Machine-learning estimates, not calculations

{"compound": "hexagonal GaN", "system": "Hf substituting for Ga with the Na_i defect as its nearest neighbour", "method": "ML-estimated HSE06", "binding energy with pair and constituents neutral [eV]": -0.38}